Estimates, from a fitted model

Table. ML-estimated band gap [electronvolts].
Al0.12Ga0.38In0.425Ba0.075As 1.00
Al6 Se10 Sn1 2.86
Hf0.31Se2Ti0.69 (P-3m1) 0.14
TlCd4As2.16Br3.84 1.97
Cu3 Ni1 Si1 Te4 0.65
CuSi2(SeN)2 1.45
Ca2 N2 Sr1 2.37
Ge0.92Bi0.08Se 1.01
SrTi4(CoO4)3 (Im-3) 1.80
AlBiTe0.96Se0.04Cl4 (I-4) 2.00
As2 Br1 O9 Sm2 4.67
Al2Li2S7Sb2 2.45
Cs2AgBi0.16Sb0.84I6 1.74
Cs2 Cu1 Se4 Ta1 2.35
EuMg0.8Cd1.2Sb2 (P-3m1) 0.56
In1 K3 S3 3.10
Bi1 Dy3 O16 Ta2 V2 3.03
Al8 Br2 O11 6.94
Ga0.94In0.06P 2.24
Dy0.03Ho0.97NbO4 4.91
Na1.2Y0.07Nb0.93Cl6 2.83
GaH6ClO4 6.08
GaN0.9999Si0.0001 3.40
Nb1 Rb1 S6 Se1 1.87